Machine-learning estimates, not calculations

cubic BN, Al_B-As_N complex; ML-HSE06; energy lowering upon pairing, Al_B(0) + As_N(+1) → Al_B–As_N(+1) -0.4 eV
diamond cubic silicon [No. 227], pair made of a vanadium interstitial and a Co interstitial; ML-predicted DFT-HSE06; binding energy of the complex for Co_{i}^{×} + vanadium_{i}^{×} -> (Co_{i}–vanadium_{i})^{×} (positive if bound) 0.93 eV
HfO2 [P21/c], W interstitial in the +6 charge state, monoclinic; surrogate r2SCAN; energy barrier for diffusion (excluding formation) 2.45 eV
wurtzite AlN, As on N's site next to interstitial H; ML-predicted HSE06 (remark: shallow levels aren't counted); transition level above valence band (+2/+1) 0.51 eV
alpha-Al2O3, Zn_Al substitution paired with an oxygen interstitial; surrogate HSE06 (remark: shallow levels aren't counted); +2/+1 level relative to the VBM 0.16 eV
rutile GeO2, As on Ge's site next to Mn on Ge's site; ML-estimated HSE06; complex binding energy, As_Ge(+1) + Mn_Ge(0) → As_Ge–Mn_Ge(+1) 0.21 eV
SiC [P63mc], substitutional Y on the Si sublattice diffusing with a Si vacancy with charge -2, 4H; estimated r2SCAN; diffusion barrier 3.84 eV
wurtzite GaN, vacancy of N next to interstitial Cl; ML-estimated HSE06 (remark: shallow levels aren't counted); ε(+1/0) above the valence band maximum 2.09 eV
β-Ga2O3, substitutional As on the O site and one Mo atom in place of a host Ga atom side by side; ML-HSE06 (remark: shallow levels aren't counted); +4/+3 level relative to the VBM 1.18 eV
ZrO2, diffusing Si interstitials in the -2 charge state, monoclinic; estimated HSE06; migration enthalpy 1.97 eV
C [Fd-3m], Ag on C's site next to La on C's site; surrogate HSE06; Fermi-level-dependent binding energy at the valence band's top 6.16 eV
Hf0.5Zr0.5O2 in hafnia's polar orthorhombic form, with Hf and Zr in alternate (001) planes, nearest-neighbour configuration of Mg substituting for Hf and substitutional B on the Hf site; surrogate HSE06 (remark: shallow levels aren't counted); 0/-1 thermodynamic level (from VBM) 1.27 eV
α-quartz SiO2 [P3221], F_O-Cu_i pair; ML-HSE06; association energy for F_O(-1) + Cu_i(+1) → F_O–Cu_i(0) 2.59 eV
zinc-blende GaP, complex of a single Cu interstitial and As at a site normally held by Ga at nearest-neighbour separation; estimated HSE06 (remark: shallow levels aren't counted); +1/-1 thermodynamic level (from VBM) 1.88 eV